Properties predicted by machine learning for known or invented materials.

When Ti3SnO7 (P21) is calculated with ML-r2SCAN, the electronic permittivity by r2SCAN is 6.42.
We ran ML-r²SCAN+rVV10 on C2H6S2 (P21/c) and found that its hole mass is 4.4 m_e.